Estimates from a network trained on simulations for materials that may not exist.

With ML-r2SCAN+U+rVV10, we obtain for CsK2PdBr8 [P2/m] a formation energy per atom of -1.10 eV atom⁻¹.
With ML-r2SCANh, we obtain for Nb₃CaO₈ [P2₁/c, no. 14] a static ε_r of 33.7.